NaSrCuBr4 [I-4] was studied in ML-r²SCAN + spin-orbit coupling, where its conduction spin splitting coefficient α equals 0.0627 eV Å. LaWO4Cl [P-1] was studied in ML-HSE06, where its electronic polarisability equals 13.5 Å³ per formula unit. Sr3La4Sb4 [Immm] was studied in ML-r²SCAN+rVV10, where its wavelength (dip in reflectance) equals 624 nm. In2Si2O7 (110) (C2/m)/Ag2SeO4 (011) (Fddd) was studied in ML-r²SCAN+rVV10 with HSE06 band edges, where its conduction offset (film less substrate) equals 1.52 eV. Within ML-r²SCAN, S2YRh4Sn3 [P-4m2] is found to have a sunlight absorbed by an opaque piece of 50.5 %. CaInRu [Pnma] was studied in ML-r²SCAN, where its colour CIELAB (L*) equals 79.0. HgMnF6 [R-3] was studied in ML-r²SCAN+U, where its distance to the next valence band of its spin equals 0.011 eV. Within ML-r²SCAN+rVV10, Rb2NaAlAs2 [Ibam] (T/K = 300) is found to have a median speed (heat carriers) of 1.85 km/s.